Compound; Space group; System; Theory; Remark; Result
PbZrₓTi₁₋ₓO₃ (x = 0.25)/LaScO₃ interface on a (001) PbZr₀.₂₅Ti₀.₇₅O₃ substrate; -; -; an ML model of a dielectric-dependent hybrid+SOC; this method failed a lab check; band offset CBM(LaScO₃) − CBM(PbZr₀.₂₅Ti₀.₇₅O₃) 2.8 eV
Mg₅Ga₂ contact to InGaP₂(001); -; -; ML-r2SCAN with HSE06 band edges; this method failed a lab check; n-SBH 0.7 eV
Y4GeS3; R-3m; (01-15) surface; ML-r2SCAN+rVV10; -; E_vac − E_F 3.0 eV
SrₓPb₁₋ₓSnO₃ (x = 0.5)/BaSnO₃ interface on a (001) SrZrO₃ substrate; -; -; an ML model of a dielectric-dependent hybrid+SOC; this method failed a lab check; band offset CBM(BaSnO₃) − CBM(Sr₀.₅Pb₀.₅SnO₃) -0.9 eV
tantalum silicide Ta₃Si; #63; (011) surface plane; an ML model of the study of adsorption in HSE06+D4 (starting from r2SCAN's structures); -; adsorption energy E_ads of NH₃ calculated using HSE06 with the D4 dispersion correction -1.5 eV
silver bismuth telluride AgBi₅Te₈; #12; (201̄) surface plane; ML-r²SCAN; -; valence band maximum below the vacuum level 4.9 eV
Fm-3m Cu(110) on F-43m InSb(110); -; -; ML-r2SCAN+rVV10 with HSE06 band edges; this method failed a lab check; n-SBH -0.2 eV
SmAuSi2; P21/m; (001) surface; an ML model of the study of adsorption in HSE06 (starting from r2SCAN's structures); -; E_ads(O) from HSE06 -0.9 eV
ordered HfGe₀.₅Si₀.₅; #38; V_Si (q = 0), Si-rich; ML-r²SCAN; -; E_f 2.3 eV
TiAl(101) on Mg₂SiO₄(100) (olivine type); -; -; ML-r2SCAN+rVV10; this method failed a lab check; work of separation 1.1 J m-2
calcium lanthanum chromium oxide CaLaCrO₄; #2; (010) surface plane; ML-r²SCAN; -; valence band maximum below the vacuum level 3.9 eV
LaCo; R-3m; -; ML-r2SCAN+rVV10; -; shear modulus G 13 GPa